Machine-learning estimates, not calculations

| formula | functional | remark | work of separation [J/m²] |
|---|---|---|---|
| CrSi2-type TaGe<sub>2</sub> (10-11)/cubic K<sub>2</sub>Se (111) junction | estimated r2SCAN+rVV10 | this method failed a lab check: work of separation | 0.5 |